None of the values below was calculated or measured; each is a machine-learned estimate of what the named method would yield. Some random noise has been added.

With ML-predicted HSE06, the neutral-pair binding energy (positive when the pair is more stable than its separate neutral parts) for Sn substituting for Si immediately neighbouring the F interstitial in SiGe, ordered as zinc blende (the real alloy is random) is about 0.8 eV.
In this work, the work of separation after relaxation for NiSi2(110) (fluorite structure) coated with In(101), with Mn at a coverage of 0.80 ML at the boundary (remark: not checked against measurements) at the ML-predicted r2SCAN level is 1.78 J/m².
Using ML-predicted r2SCAN, we find that the interfacial segregation energy for interstitial Pd at an interface site in the Hf5Ge3/Si(110) stack (remark: an idealized interface) is -2.4 eV.
The entry for NiAl(110) deposited over Cl at 1/4 monolayer coverage on MgF2(100) (rutile structure) (remark: this method failed a lab check: a work of adhesion's change between two substrates) records the ML-predicted r2SCAN+rVV10 work of separation (relaxed, with the impurity staying on whichever surface gives the lower energy) as about 0.09 J/m².
The entry for monolayer WSe2 containing an adsorbed Fe atom and substitutional Sn on the W site as nearest neighbours records the ML-predicted HSE06 pair dissociation energy (energy needed to split the neutral pair into isolated neutral defects) as 3.0 eV.
ML-predicted HSE06 complex binding energy (sum of the two neutral formation energies minus that of the neutral pair) for substitutional Na on the Ge site and one Cl atom in place of a host O atom in adjacent positions in the rutile GeO2 lattice: 4.61 eV.
The ML-predicted HSE06 prediction for the binding energy (separated minus paired, all defects neutral) of substitutional O on the S site as a nearest neighbour of H occupying one S site in monolayer MoS2 is about 0.2 eV.
Using ML-predicted HSE06, we find that the total neutral-cluster binding energy for the C3GeV complex in Si (Fd-3m) is about 2.0 eV.
Going by ML-predicted r2SCAN+rVV10, the relaxed interfacial work of separation for Pt(001) on SrMoO4(112) (scheelite structure) with a sheet density of 1.2e15 C atoms per cm² trapped beneath the film (remark: this method failed a lab check: a work of adhesion's change between two substrates) should be 0.6 J/m2.
ML-predicted r2SCAN segregation energy (energy change on moving the dopant from inside the semiconductor to its most stable interface site) for Si on the Ge sublattice sitting between the Hf5Si3 (Mn5Si3 type) film and the Ge(111) surface (remark: an idealized interface): 0.0 eV.
The neutral-state binding energy for one Cr atom in place of a host Ti atom and a single Cl atom replacing O side by side in TiO2 (I41/amd), according to ML-predicted HSE06, is about 3.6 eV.
The ML-predicted r2SCAN+rVV10 result for the relaxed work of separation (impurity left on the energetically preferred surface) of an interface holding Cr at 0.62 monolayer coverage between Zn(0001) and molybdenum disilicide-type MoSi2(110) (remark: this method has passed no lab check, and failed one on pairs that react) is about 3.8 J/m2.
With ML-predicted r2SCAN, the interface segregation energy for the amorphous Al0.9Mg0.1O1.45/SiGe(001) interface with an interstitial Al atom (remark: an idealized interface; a learned potential made the glass) is -3.03 eV.
Density functional theory with ML-predicted r2SCAN+rVV10 puts the relaxed adhesion energy (work per area to split the interface, minimized over which surface keeps the impurity) for the Ru(0001)/delafossite-type PdCoO2(01-12) interface with O at 0.50 monolayer coverage (remark: this method has passed no lab check, and failed one on pairs that react) at about 1.50 J/m2.
According to ML-predicted HSE06, the pair dissociation energy (energy needed to split the neutral pair into isolated neutral defects) for the nearest-neighbour configuration of an interstitial Pd atom and the Li_Ga substitutional defect in GaAs (F-43m) equals about 2.0 eV.
Question: For CuAu(101) in contact with Si-ended X1 oxyorthosilicate-type La2SiO5(010) across an interface containing 1/2 ML of Cr (remark: not checked against measurements), what is the relaxed separation energy per unit area in ML-predicted r2SCAN? Answer: about 1.2 J/m².
Question: For the complex formed when one Zr atom in an interstitial position joins a dopant-vacancy complex of composition C3V in Ge, what is the interstitial detachment energy (cost of moving the added interstitial far from the cluster, all species neutral) in ML-predicted HSE06? Answer: 6.2 eV.
The pair stabilization energy (energy saved by combining two neutral defects into a neutral complex) obtained with ML-predicted HSE06 for a pair of adjacent defects in monolayer WSe2 comprising an adsorbed C atom and an added Au atom on top of the layer is 1.14 eV.
